Surrogate-model predictions for possibly hypothetical materials (not first-principles results).

ML-r2SCAN meta-GGA run on Ca₁₅Cr₇CoSiB₂₁ (space group P4/nmm, tetragonal) finished: room-temperature resistivity = 62 uOhm cm
ML-DFT (PBEsol) run on Ni8Al2Si (space group Cmmm) finished: room-temperature resistivity = 15 uOhm cm
ML-PBEsol+SOC run on HfMo₆HN₅ (space group P3̄m1, trigonal) finished: room-temperature resistivity = 44 uOhm cm
ML-r2SCAN meta-GGA run on Y₃C₂Te (space group P6₃/mmc, hexagonal) finished: room-temperature resistivity = 55 uOhm cm
ML-DFT (PBEsol) run on B₆MnGe (space group P4/mmm, tetragonal) finished: room-temperature resistivity = 26 uOhm cm
ML-r2SCAN meta-GGA run on ZrAgZn11 (space group C2/m) finished: room-temperature resistivity = 15 uOhm cm
ML-r2SCAN meta-GGA run on palladium silver antimonide Pd₄AgSb (space group C2/m, monoclinic) finished: room-temperature resistivity = 9 uOhm cm
ML-r2SCAN meta-GGA run on indium tantalum sulfide InTaS₂ (space group P6̄m2, hexagonal) finished: room-temperature resistivity = 53 uOhm cm